orthorhombic Cs₅PtBi₂P [Pnma] / ML-r²SCAN+rVV10 / magnetization M 0.000 Bohr magnetons per atom